Approximate values: calculated results with some random noise added.

Q: What is the approximate r2SCAN meta-GGA segregation energy at the deepest site for Sn in Ir at 800 K? A: about -1.10 eV.
Q: What is the approximate HSE06 hybrid DFT binding energy (positive if they attract) (between neutral defects) for P on Ge's site next to Sn on Ge's site in diamond-cubic Ge (Fd-3m)? A: 0.0 eV.
Within approximate r2SCAN meta-GGA, the top of the highest hop in which the guest moves for vacancy-mediated boron diffusion on the carbon sublattice in 4H-SiC (+1 charge state) comes to 4.53 eV.
Approximate r2SCAN+rVV10 with HSE06 band edges conduction offset (film less substrate) for a Pm-3m thallium bromide (110)/P-3m1 lanthanum oxide (0001) junction: -2.9 eV.
Note on vacancy-mediated silicon diffusion on the tungsten sublattice in bcc W: vacancy formation energy with approximate r2SCAN meta-GGA is about 3.48 eV.
In this work, the migration barrier (within the (0 0 1) plane) for diffusion of interstitial molybdenum in hexagonal BN (+2 charge state, unpaired electrons: 2) at the approximate r2SCAN meta-GGA level is about 1.56 eV.
The valence offset (film less substrate) that approximate r2SCAN+rVV10 with HSE06 band edges assigns to a R-3 zinc metagermanate (0001)/Fd-3m carbon(111) junction is 0.36 eV.
For C for Si in plane 1 (site 1, with 1 Ti and 4 Si as neighbours) at a contact of amorphous Ti0.50Si0.50 on Si, sample 4, the shift of the electron barrier expected from approximate HSE06 + spin-orbit coupling is about 0.0 eV.
For a system consisting of F as an interstitial at the interface of In0.5Al0.5As on In0.5Ga0.5As(001) (1.44×10¹⁴ per cm²), the approximate r2SCAN meta-GGA partition energy (inside In0.5Al0.5As less inside In0.5Ga0.5As) is about -0.7 eV.
What does approximate r2SCAN+rVV10 with HSE06 band edges give for the electron barrier of I4/mmm ZrH2(101) on I4/mmm Nd2O2Te(101) (remark: this method failed a lab check: a barrier's change between two metals on one substrate; 4f levels left out)? 0.7 eV.
Property: binding energy (positive if they attract) (between neutral defects); system: an indium–tin defect pair (In_Zn–Sn_Zn) in wurtzite ZnO; approximate HSE06 hybrid DFT value: about -0.3 eV.
The approximate r2SCAN meta-GGA result for the lowest energy found relative to the nearest pair (charge 0, 4.52 Å apart) of B on Si's site next to Bi on Si's site in diamond cubic Si (Fd-3m) is about 0.55 eV.
The approximate r2SCAN+rVV10 with HSE06 band edges value of the electron barrier for Ru(0001) on La2SiO5(−101) (X1 oxyorthosilicate structure) is about 3.19 eV.
Method: approximate HSE06 + spin-orbit coupling; property: shift of the electron barrier; structure: As-doped a-Ti0.50Si0.50/Si contact sample 11 (dopant on Si site 1, layer 1, coordination: 3 Ti + 3 Si); value: about -0.19 eV.
Here the transition level above valence band (0/-2) for a carbon–oxygen defect pair (C_N–O_N) in wurtzite AlN (#186) is given by approximate PBE0 as 5.39 eV.
Note on substitutional Bi on the As site at the AlAs/GaAs(001) interface (0.78×10¹⁴ atoms/cm²): segregation energy (from the interior of GaAs) with approximate r2SCAN meta-GGA is -0.1 eV.
Based on approximate HSE06 hybrid DFT, the transition level below conduction band (+4/+2) for a nitrogen–vacancy defect pair (N_O–V_In) in bixbyite In2O3 is estimated at 1.1 eV.
Q: What is the approximate r2SCAN meta-GGA transition level above valence band (+2/+1) for a carbon–fluorine defect pair (C_O–F_O) in Hf1 O2 (#29)? A: 2.2 eV.
